We used a machine-learned model to estimate what the named method would give for every value below; these are not calculations or measurements. Some random noise has been added.

ML-predicted HSE06 complex binding energy (sum of the two neutral formation energies minus that of the neutral pair) for one Si atom in place of a host Hf atom adjacent to the Ti interstitial in monoclinic HfO2: 2.7 eV.
The ML-predicted HSE06 neutral binding energy (referenced to the two isolated neutral defects, positive if pairing is favoured) for Ta at a site normally held by Si in the first coordination shell of Cd on the Si sublattice in SiGe, ordered as zinc blende (the real alloy is random) is 1.2 eV.
Density functional theory with ML-predicted HSE06 puts the pair binding energy (neutral charge states, negative if unbound) for the 1NN complex of the Mo_Ge substitutional defect with one Cu atom in an interstitial position in germanium at about 2.52 eV.
The ML-predicted HSE06 value of the defect-pair binding energy (all species neutral, positive for attraction) for the 1NN complex of one Mn atom in an interstitial position with Mn at a site normally held by Ge in Ge (Fd-3m) is 2.8 eV.
Modelling Pt(001) on berlinite-type GaPO4(01-12) with O at a dose of 3.7e14 cm^-2 where the two meet (remark: this method failed a lab check: a work of adhesion's change between two substrates) with ML-predicted r2SCAN+rVV10, one finds that the work of separation is about 0.78 J/m².
In the case of the Pt(111)/GeO2(110) (rutile structure) boundary decorated with O at a dose of 4.2e14 cm^-2 (remark: not checked against measurements), the work of separation (relaxed, with the impurity staying on whichever surface gives the lower energy) from ML-predicted r2SCAN is 0.4 J/m2.
In the case of interstitial Sc at the junction of RhSi and Si(001) (remark: an idealized interface), the best-site segregation energy from ML-predicted r2SCAN is about -3.1 eV.
Estimated relaxed separation energy per unit area for Al2O3(11-20) (corundum structure) covered first with Cl at an areal density of 4.2 nm^-2 and then with Pd(001) (remark: this method failed a lab check: a work of adhesion's change between two substrates) (ML-predicted r2SCAN+rVV10): 0.3 J/m².
[ML-predicted HSE06] The interstitial trapping energy for Si (Fd-3m) containing Ni at an interstitial site attached to a monovacancy with one As substituted in its first shell (remark: all defects neutral) is 3.47 eV.
In the ML-predicted HSE06 description of the nearest-neighbour configuration of O at an interstitial site and substitutional Pt on the La site in hexagonal La2O3, the binding energy (neutral pair relative to its separate neutral parts, positive if bound) is -0.35 eV.
Checked the ML-predicted r2SCAN work of separation for Pt3Sn(111) on O-ended delafossite-type PdCoO2(0001) with an amount of F equivalent to 0.58 ML trapped beneath the film (remark: not checked against measurements) and got about 0.5 J/m2.
